Properties predicted by machine learning (not first-principles results).

[ML-r²SCAN] Ba2HfOS3(0 0 1) slab (space group Immm): ionization energy = 4.61 eV
[ML-r²SCAN+rVV10] KBa3Pb3Cl13(2-1-13) slab (space group R3): ionization energy = 6.76 eV
[ML-optB86b-vdW] GaGe2Se3 (space group C2/m), (20-1) surface: ionization energy = 5.08 eV
[ML-r²SCAN] PbCu2MgSnTe4 (space group Cm), (021) surface: ionization energy = 4.69 eV
[ML-r²SCAN] CoSbO4 (space group R-3m), (01-12) surface: ionization energy = 7.12 eV
[ML-r²SCAN] Ba2ZnHfTe5(1 1 0) slab (space group Cmc21): ionization energy = 4.78 eV
[ML-r²SCAN+D4] BaAg2SnS4 (space group P3121), (10-14) surface: ionization energy = 5.27 eV
[ML-r²SCAN] YAlTeO6(11-22) slab (space group P312): ionization energy = 6.65 eV
[ML-r²SCAN+U+rVV10] CuTcO4(0 1 0) slab (space group Cmcm): ionization energy = 6.39 eV
[ML-r²SCAN+rVV10] K2Sn2Se3 (space group P213), (110) surface: ionization energy = 4.26 eV
[ML-r²SCAN+rVV10] Re2SeS3(1 0 0) slab (space group P-1): ionization energy = 5.58 eV
[ML-r²SCAN+rVV10] BaTeSe3(2 0 1) slab (space group P21/m): ionization energy = 4.98 eV
[ML-r²SCAN+U+rVV10] V4Cr8Ni3Ge3O30 (space group I-4m2), (001) surface: ionization energy = 5.67 eV
[ML-r²SCAN+rVV10] C21H15FO2(1 0 0) slab (space group P21): ionization energy = 5.14 eV
[ML-r²SCAN+U+rVV10] NaGdCuO3(0 0 1) slab (space group C2/m): ionization energy = 3.33 eV
[ML-LDA] K2BaO2(0001) slab (space group P-3m1): ionization energy = 1.44 eV